Task: estimate the ML-r²SCAN result for Be3Cd on amorphous SiO2 (remark: a learned potential made the glass).
Answer: work of adhesion W_ad for rigid separation 1.05 J/m2

Q: What does ML-r²SCAN give for Hf3Y on a-Al2O3 (remark: a learned potential made the glass)?
A: The work of adhesion W_ad for rigid separation is 3.69 J/m2.

Task: estimate the ML-r²SCAN result for Ta3Nb on amorphous SiO2 (remark: a learned potential made the glass).
Answer: work of adhesion W_ad for rigid separation 2.57 J/m2

Q: What does ML-r²SCAN give for Pt3Sc on a-ZrO2 (remark: a learned potential made the glass)?
A: The work of adhesion W_ad for rigid separation is 2.62 J/m2.

Task: estimate the ML-r²SCAN result for crystalline Hf3TiRh4 on a-ZrO2 (remark: a learned potential made the glass).
Answer: work of adhesion W_ad for rigid separation 3.86 J/m2

Task: estimate the ML-r²SCAN result for crystalline Ir3Pt on a-Al2O3 (remark: a learned potential made the glass).
Answer: work of adhesion W_ad for rigid separation 1.22 J/m2

Task: estimate the ML-r²SCAN result for Ni3Hf on a-ZrO2 (remark: a learned potential made the glass).
Answer: work of adhesion W_ad for rigid separation 2.85 J/m2

Task: estimate the ML-r²SCAN result for Ga3Al on a-HfSiO4 (remark: a learned potential made the glass).
Answer: work of adhesion W_ad for rigid separation 0.75 J/m2

Task: estimate the ML-r²SCAN result for Hf3In on a-SiO2 (remark: a learned potential made the glass).
Answer: work of adhesion W_ad for rigid separation 1.55 J/m2

Task: estimate the ML-r²SCAN result for Ba3Co on amorphous HfO2 (remark: a learned potential made the glass).
Answer: work of adhesion W_ad for rigid separation 2.37 J/m2

Task: estimate the ML-r²SCAN result for Tc3Sb on a-ZrO2 (remark: a learned potential made the glass).
Answer: work of adhesion W_ad for rigid separation 0.64 J/m2

Q: What does ML-r²SCAN give for crystalline Ti3AlN4 on a-HfSiO4 (remark: a learned potential made the glass)?
A: The work of adhesion W_ad for rigid separation is 1.23 J/m2.

Task: estimate the ML-r²SCAN result for VW on a-Al2O3 (remark: a learned potential made the glass).
Answer: work of adhesion W_ad for rigid separation 2.82 J/m2

Q: What does ML-r²SCAN give for Ru3Mg on a-SiO2 (remark: a learned potential made the glass)?
A: The work of adhesion W_ad for rigid separation is 1.44 J/m2.

Q: What does ML-r²SCAN give for largely disordered BeZn on a-Al2O3 (remark: a learned potential made the glass)?
A: The work of adhesion W_ad for rigid separation is 2.13 J/m2.

Q: What does ML-r²SCAN give for largely disordered GaPd on amorphous ZrO2 (remark: a learned potential made the glass)?
A: The work of adhesion W_ad for rigid separation is 1.05 J/m2.